Estimates, from a fitted model

Columns: ML-estimated melting point [K]; ML-estimated Debye characteristic temperature [K]
LiSmCl₄ = 860, 238
Tl₃Er₂Br₉ = 840, 119
SnClN = 1000, 260
In₃Co₇ = 1300, 293
MgAs2 = 1000, 267
EuZn₄ [I4/mmm, #139] = 990, 242
Nb₃F₈ = 1200, 342
Na₃Cd₂I₇ = 630, 123
ZrSb = 2000, 300
Ti₅As₃ = 2100, 378
Zn₀.₉₉₉₅Cu₀.₀₀₀₅O = 2200, 426
CaCu₃O₄ = 1400, 397
Ta₆Br₄O₂ = 1500, 181
Lu₂₆Ru₈Ga₉ = 1400, 220
Li₈TiO₆ = 1400, 777
LiBa = 690, 139
Na₂DyCl₅ = 850, 223
VSeSi = 1600, 368
dizirconium carbide = 2500, 397
SrTiMoSe₆ = 1200, 185
ZrGe = 2300, 416
Sc₀.₀₆Ti₀.₉₄Co = 1700, 415
Rb₂BeSi₁.₉Ge₀.₁O₆ = 1500, 448
LiTa₂InSe₆ [P-31c, #163] = 1200, 179